Neural-network predictions for materials that may not exist (not simulated directly):

Q: What does ML-DFT (r2SCAN) give for paired Ge-on-Sr and Sr-on-Ge antisites in Sr2GeO4 (strontium orthogermanate) (space group P42/ncm) (charge: 0)?
A: The ΔE for site exchange of a nearby atom pair is 6.31 eV.

Task: estimate the ML-hybrid DFT (HSE06) result for a Va_O center in Rb2GdScO4 (space group P-31m) (remark: further charges may be stable).
Answer: (+1/0) defect level above the top of the valence band 4.13 eV

Q: What does ML-r2SCAN+rVV10 give for C30H40CoN6 (space group P-1)?
A: The me* is 20.2 m_0.

Task: estimate the ML-r2SCAN+U result for Li2FeClO4 (space group P21/c).
Answer: incompressibility 62 GPa

Task: estimate the ML-RPBE result for the (20-1) surface of CuZn4AlS6 (space group C2).
Answer: ΔE_C (RPBE) 4.54 eV

Task: estimate the ML-r2SCAN+rVV10 result for Ba6Sn7S20 (space group C2/c).
Answer: direction-averaged phonon thermal conductivity of the isotopically pure crystal at 300 K from the Boltzmann transport equation with r2SCAN 0.70 W m⁻¹ K⁻¹

Task: estimate the ML-DFT (r2SCAN) result for Rb2CdP2O7 (space group Imma).
Answer: hole mass 3.3 m_0

Task: estimate the ML-DFT (r2SCAN) result for SrCaS2 (space group P4/nmm) (at 300 K).
Answer: κ_lat without phonon-isotope scattering 9.2 W m⁻¹ K⁻¹

Task: estimate the ML-DFT (r2SCAN) result for ZnNi23Pt8 (space group Amm2).
Answer: predicted electronic band gap 0.00 eV

Q: What does ML-DFT (r2SCAN) give for a dilute La impurity in Ag (metallic silver) (space group I-43m)?
A: The solution energy referenced to the solute's elemental chemical potential is -0.16 eV.

Q: What does an ML model of the study of a defect (r2SCAN, against HSE06's band edges) give for an Al_i center in CaTiO3 (calcium titanium trioxide) (space group Pnma) (remark: further charges may be stable)?
A: The energy of formation of the defect with the Fermi energy at the gap centre, in the growth limit that favours it is -2.28 eV.

Q: What does ML-DFT (r2SCAN) give for Al2Ti2RuHf2O13 (space group P312)?
A: The clamped-ion permittivity ε∞ computed with the r2SCAN functional is 5.65.

Task: estimate the ML-DFT (r2SCAN) result for AgFe2InS4 (space group P21/c).
Answer: εs 11.7

Q: What does ML-DFT (r2SCAN) give for Ca6Y2B11 (space group P21/m)?
A: The bare plasma frequency ωpl is 2.21 eV.

Task: estimate the ML-DFT (r2SCAN) result for LaAsP4(100) (space group P21/m).
Answer: IP 4.22 eV

Q: What does ML-hybrid DFT (HSE06) give for a Ni_S center in NiW4S8 (space group P-3m1) (remark: further charges may be stable)?
A: The (+1/0) defect level above the top of the valence band is 0.33 eV.

Task: estimate the ML-DFT (r2SCAN) result for AgAu6Zn4 (space group I-42m).
Answer: shear modulus μ 22.4 GPa

Q: What does ML-DFT (r2SCAN) give for Ti3V24Ni3W10 (space group Imm2)?
A: The formation energy from the elements is -0.09 eV/atom.

Q: What does ML-r2SCAN+rVV10 give for NaI (sodium iodide) (space group P4/nmm)?
A: The predicted electronic band gap is 4.21 eV.

Task: estimate the ML-DFT (r2SCAN) result for LiGeAsS (space group R3m).
Answer: optical permittivity ε_opt 8.3

Q: What does ML-DFT (r2SCAN) give for Sc2Mn3Ga9Pt2(110) (space group Cmmm)?
A: The E_surf is 1.26 J/m^2.

Task: estimate the ML-HSE06 + spin-orbit coupling result for In0.5Ga0.5As/In0.6875Al0.25Ga0.0625As0.9375Sb0.0625 on In0.625Al0.375As(001) (remark: this method failed a lab check).
Answer: VBO (In0.5Ga0.5As relative to In0.6875Al0.25Ga0.0625As0.9375Sb0.0625) 0.04 eV

Q: What does ML-DFT (r2SCAN) give for As2CrSi (space group Ama2)?
A: The shear modulus μ is 61 GPa.

Task: estimate the ML-r2SCAN on a learned potential's paths result for N interstitial migration in Zr2TiN (space group Immm) (path: the easiest).
Answer: migration energy 1.86 eV